Machine-learning estimates, not calculations

[estimated HSE06] polar orthorhombic HfO2 (Pca21), S_O substitutional defect next to Ca substituting for Hf (remark: shallow levels aren't counted): CBM-referenced depth of ε(0/-2) = 3.54 eV